ML estimates (not first-principles results)

Within ML-r2SCAN with HSE06 band edges, K on 4H-SiC(0001) (remark: this method failed a lab check) is found to have an n-type barrier height of 0.94 eV. Within ML-r2SCAN with HSE06 band edges, ScPd2Ga on ZnO(10-10) (remark: this method failed a lab check) is found to have an n-type barrier height of -0.31 eV. Within ML-r2SCAN with HSE06 band edges, TiRu in contact with 4H-SiC (0001) (remark: this method failed a lab check) is found to have an n-type barrier height of 1.34 eV. ErPt₃ in contact with Si (110) was studied in ML-r2SCAN with HSE06 band edges (remark: this method failed a lab check; 4f levels left out), where its n-type barrier height equals 0.64 eV. Within ML-r2SCAN with HSE06 band edges, BaGe₆ in contact with BP (110) (remark: this method failed a lab check) is found to have an n-type barrier height of 1.39 eV. ScZn in contact with Ge (110) was studied in ML-r2SCAN with HSE06 band edges (remark: this method failed a lab check), where its n-type barrier height equals 0.43 eV. TaB in contact with GaN (0001) was studied in ML-r2SCAN with HSE06 band edges (remark: this method failed a lab check), where its n-type barrier height equals 0.95 eV. Within ML-r2SCAN with HSE06 band edges, HfSi₂ in contact with c-BN (001) (remark: this method failed a lab check) is found to have an n-type barrier height of 3.22 eV.